Properties predicted by machine learning (not simulated directly)

[ML-r²SCAN+rVV10] amorphous La69Zr22Ge9 oxide (remark: a learned potential made the glass): mass density (ρ) = 5.96 g/cm³
[ML-r2SCAN] CrBP2 [Cmcm]: mh* = 0.59 mₑ
[ML-HSE06] BaSiN2 [#64], K incorporated on the Ba sublattice (remark: further charges may be stable): (-/0) level relative to the valence band maximum = 0.19 eV
[ML-r²SCAN+rVV10] CuZn(110) on TiO2-ended BaTiO3(001) (cubic perovskite structure) (remark: this method failed a lab check): work of separation W_sep = 1.09 J/m2
[ML-r²SCAN+rVV10] a-B17Te83 (remark: a learned potential made the glass): mass density (ρ) = 5.28 g/cm³
[ML-r2SCAN] Sr4ON2 [#62]: static dielectric constant = 26.3
[an ML model of the study of adsorption in HSE06 (starting from r²SCAN+rVV10's structures)] Tl2SnP2O6 (0001) [#164]: CO adsorption energy (HSE06) = -0.02 eV
[ML-HSE06] In2O2(TeO3) [P21/c]: predicted energy gap = 4.02 eV
[ML-PBEsol] NiCr3S6 [P6322]: bulk resistivity at room temperature = 133 μΩ-cm
[ML-r²SCAN0] Ca16Ti7MoO32 [P4/mmm]: predicted energy gap = 2.77 eV
[ML-r2SCAN] Na6CdHg2Pb3 (2-1-12) [#162]: electron work function = 3.03 eV
[ML-HSE06] amorphous Si52Ho33Al15 oxynitride with 27% N (remark: a learned potential made the glass): predicted bandgap with tail states = 4.47 eV